| compound | symmetry | case | method | remark | result |
|---|---|---|---|---|---|
| nickel orthovanadate(010) surface | P2_1/c | - | ML-r2SCAN meta-GGA | - | IP 7.11 eV |
| Ca7Ti4Sn3O21 | R3 | - | ML-DD-r2SCANH with spin-orbit coupling | - | predicted E_g 5.68 eV |
| In0.4375Ga0.5625As0.9375Sb0.0625/GaSb, (001) orientation, at the in-plane lattice constant of InP | - | - | ML-HSE06 + SOC | this method failed a lab check | valence-band edge of In0.4375Ga0.5625As0.9375Sb0.0625 above that of GaSb -0.73 eV |
| non-crystalline lanthanum tantalum germanium lead oxide (Ta/(La+Ta+Ge+Pb) = 0.32, Ge/(La+Ta+Ge+Pb) = 0.25, Pb/(La+Ta+Ge+Pb) = 0.11) | - | - | ML-r2SCAN+rVV10 | a learned potential made the glass | tensile modulus 73 GPa |
| Ga3BiP3H3 | Cmc2_1 | - | ML-HSEsol | - | predicted E_g 1.65 eV |
| LaNiBN | P4/nmm | interchange of one B atom and one Ni atom, charge: 0 | ML-r2SCAN meta-GGA | - | formation energy of a close antisite pair 2.01 eV |
| CuGaS2 | I-42d | Ga on S's site | ML-r2SCAN with HSE06 band edges | further charges may be stable | ε(0/+1) − E_v 0.97 eV |
| CuMgAlO3 | R3m | neutral oxygen-site vacancy, in the oxygen-rich limit | ML-HSE06 hybrid DFT | - | defect formation energy 5.66 eV |
| LiCuBeSiO4 | P-1 | - | ML-r2SCAN+rVV10 | - | predicted E_g 2.33 eV |
| Rb2LiTi3AsO10 | R-3 | - | ML-r2SCANh | - | high-frequency dielectric constant 3.43 |
| Rb8Sr8LiAg7Cl32 | P2_1/m | - | ML-r2SCAN+rVV10 | - | CBM effective mass 0.53 mₑ |
| PbLaPO5 | P3_121 | - | ML-r2SCANh | without LO-TO splitting | highest optical phonon frequency at Γ 1037 cm^-1 |
| CuAu(101) on MgCO3(10−14) (calcite structure) | - | - | ML-r2SCAN+rVV10 with HSE06 band edges | - | electron Schottky barrier 3.09 eV |
| amorphous SiO2/HfO2 stack with an oxide layer whose cations are 75% boron and 25% germanium | - | - | ML-r2SCAN meta-GGA | a learned potential made the glass; this method failed a lab check; the HfO2 is largely crystalline | threshold voltage shift -0.151 V |
| HfTl3 on top of a-Al2O3 | - | - | ML-r2SCAN meta-GGA | a learned potential made the glass; this method failed a lab check | effective work function 3.82 eV |
| Dy3NiS2(010) surface | Immm | - | ML-r2SCAN meta-GGA | - | surface formation energy 0.80 J m⁻² |
| R-3m MgB9N(0001)/Fm-3m CaF2(110) heterostructure | - | - | ML-r2SCAN+rVV10 with HSE06 band edges | - | valence-band edge of MgB9N above that of CaF2 5.28 eV |
| Ru5N7(0001) surface | R-3m | - | ML-RPBE | - | E_ad of N using RPBE 0.87 eV |
| LaNi2Sn2 | I4/mmm | - | ML-r2SCAN meta-GGA | - | intraband plasma frequency 4.57 eV |
| MgAg2Ga | Fm-3m | - | ML-r2SCAN meta-GGA | - | B_0 85 GPa |
| Pd11Ga5 | P2/m | - | ML-r2SCAN meta-GGA | - | intraband plasma frequency 3.58 eV |
| ordered K1.5Li0.5Mo3Se4 | P-1 | - | ML-r2SCAN+rVV10 | - | G-modulus 19.9 GPa |
| ordered Na0.5Li0.5Al4H3O8 | P4mm | - | ML-r2SCAN meta-GGA | - | CBM effective mass 0.52 mₑ |
| GaW4S8 | F-43m | - | ML-r2SCAN meta-GGA | - | intraband plasma frequency 1.08 eV |
| CuZn(110) on MgSiN2(010) (β-NaFeO2 structure) | - | - | ML-r2SCAN+rVV10 with HSE06 band edges | - | electron Schottky barrier 2.99 eV |
| ordered K0.4375Rb0.0625Li0.5I0.125Br0.875(102) surface | P2_1 | from the bulk band edges | ML-HSE06 hybrid DFT | - | IP 6.46 eV |
| hafnium metal | P6_3/mmc | cobalt dissolved at low concentration | ML-r2SCAN meta-GGA | - | solution enthalpy referenced to the pure solute element 1.07 eV |
| Ba2GaPbN | P2_1/m | neutral nitrogen-site vacancy, in the nitrogen-rich limit | ML-r2SCAN meta-GGA | - | defect formation energy 1.48 eV |
| Ba2CoPaS6 | C2/m | Ba migration by the interstitial mechanism, charge: 2, path: the easiest | ML-HSE06 on a learned potential's paths | - | activation energy for migration 0.90 eV |
| La2Ti4O11 | C2/c | oxygen self-interstitial, growth conditions most conducive to defect formation | ML-r2SCAN with HSE06 band edges | further charges may be stable | defect formation energy E^f for a mid-gap Fermi level 1.87 eV |
| non-crystalline Si-C-O (29 at.% C and 7 at.% O, balance Si, density 2.555 g/cm³) | - | - | ML-r2SCAN+rVV10 | a learned potential made the glass | ΔE_form -0.07 eV per atom |
| Zr3O3N2 | Cm | Au on Zr's site | ML-HSE06 hybrid DFT | further charges may be stable | acceptor ionization energy (-1/0) 1.33 eV |